Approximate values from a learned model for possibly hypothetical materials (not simulated directly):

Within ML-r2SCAN+U, Mg₂VGaO₆ [#185] (at 300 K) is found to have a frequency at which the normalised accumulated lattice thermal conductivity reaches 50% of 73.0 cm-1. Ca₂RuH₆ [#225] (at 300 K) was studied in ML-r2SCAN, where its frequency at which the normalised accumulated lattice thermal conductivity reaches 50% equals 111 cm-1. C₁₅H₁₃N₅O₂ [#7] (at 300 K) was studied in ML-r2SCAN+rVV10, where its frequency at which the normalised accumulated lattice thermal conductivity reaches 50% equals 48.1 cm-1. Within ML-r2SCAN, BaTbGdGe₄O₁₂ [#2] (at 300 K) is found to have a frequency at which the normalised accumulated lattice thermal conductivity reaches 50% of 43.6 cm-1. BeGeO3 [C2/c] (at 300 K) was studied in ML-r2SCAN, where its frequency at which the normalised accumulated lattice thermal conductivity reaches 50% equals 77.5 cm-1. Within ML-r2SCAN, Sr₂ZrF₈ [#12] (at 300 K) is found to have a frequency at which the normalised accumulated lattice thermal conductivity reaches 50% of 52.9 cm-1. Ce₂MoO₆ [#136] (at 300 K) was studied in ML-r2SCAN, where its frequency at which the normalised accumulated lattice thermal conductivity reaches 50% equals 63.2 cm-1. Within ML-r2SCAN+rVV10, Ba2SrAlInAs4 [P3m1] (at 300 K) is found to have a frequency at which the normalised accumulated lattice thermal conductivity reaches 50% of 41.9 cm-1. KTmO2 [R-3m] (at 300 K) was studied in ML-r2SCAN, where its frequency at which the normalised accumulated lattice thermal conductivity reaches 50% equals 86.5 cm-1. Nb₂ScO₄ [#15] (at 300 K) was studied in ML-r2SCAN, where its frequency at which the normalised accumulated lattice thermal conductivity reaches 50% equals 81.5 cm-1. Ca₂CuO₅ [#62] (at 300 K) was studied in ML-r2SCAN+U, where its frequency at which the normalised accumulated lattice thermal conductivity reaches 50% equals 69.2 cm-1. Within ML-r2SCAN, Ga7AlSb8 [F-43m] (at 300 K) is found to have a frequency at which the normalised accumulated lattice thermal conductivity reaches 50% of 37.5 cm-1. Within ML-r2SCAN, Mn₂PdZrO₆ [#225] (at 300 K) is found to have a frequency at which the normalised accumulated lattice thermal conductivity reaches 50% of 78.9 cm-1. Within ML-r2SCAN+rVV10, ordered LiAl₀.₆In₀.₄Se₂ [#115] (at 300 K) is found to have a frequency at which the normalised accumulated lattice thermal conductivity reaches 50% of 43.7 cm-1. Within ML-r2SCAN+rVV10, BaMnGeS4 [Fdd2] (at 300 K) is found to have a frequency at which the normalised accumulated lattice thermal conductivity reaches 50% of 30.6 cm-1. YAcTe₃ [#160] (at 300 K) was studied in ML-r2SCAN+rVV10, where its frequency at which the normalised accumulated lattice thermal conductivity reaches 50% equals 33.4 cm-1. Within ML-r2SCAN, CaZnSnO₄ [#74] (at 300 K) is found to have a frequency at which the normalised accumulated lattice thermal conductivity reaches 50% of 59.5 cm-1. La₃RuSe₇ [#148] (at 300 K) was studied in ML-r2SCAN, where its frequency at which the normalised accumulated lattice thermal conductivity reaches 50% equals 33.0 cm-1. Within ML-r2SCAN+U, AgV₂(PO₄)₃ [#5] (at 300 K) is found to have a frequency at which the normalised accumulated lattice thermal conductivity reaches 50% of 119 cm-1. CoAsS₃ [#62] (at 300 K) was studied in ML-r2SCAN, where its frequency at which the normalised accumulated lattice thermal conductivity reaches 50% equals 76.7 cm-1. Sr₂LuAlS₅ [#46] (at 300 K) was studied in ML-r2SCAN+U, where its frequency at which the normalised accumulated lattice thermal conductivity reaches 50% equals 40.9 cm-1. Within ML-r2SCAN, TePr₂OsO₆ [#14] (at 300 K) is found to have a frequency at which the normalised accumulated lattice thermal conductivity reaches 50% of 48.1 cm-1. Ca₃Te₂S [#71] (at 300 K) was studied in ML-r2SCAN+rVV10, where its frequency at which the normalised accumulated lattice thermal conductivity reaches 50% equals 46.1 cm-1. Within ML-r2SCAN+rVV10, Ga₇Se₁₀ [#5] (at 300 K) is found to have a frequency at which the normalised accumulated lattice thermal conductivity reaches 50% of 29.0 cm-1.